Machine-learning estimates, not calculations

Al2O3 (R-3c), migration of interstitial Co, corundum, charge 0 by estimated HSE06 => migration enthalpy 1.69 eV